{"formula": "Ti3Pt electrode on a-Al2O3, with 7 O/nm² at the interface", "xc": "ML-r2SCAN", "remark": "a learned potential made the glass; this method failed a lab check", "effective workfunction Φ_eff [eV]": 3.91}